Estimates from a network trained on simulations for real and hypothetical materials

ML-r2SCAN meta-GGA run on Si3Pt5 in Ibam, #72 finished: calculated density = 14 g/cc
ML-r2SCAN meta-GGA run on La4Ag3Si in P4/mmm, #123 finished: unscreened Drude plasma energy = 3.0 eV
ML-r²SCAN+rVV10 run on Li(111) (Im-3m)/ZnAl2Se4(100) (I-4) finished: d_min (film–substrate) = 2.4 Å
ML-r²SCAN+rVV10 run on YAsS3 in P2_1/m, #11 finished: average speed of sound = 2.8 km/s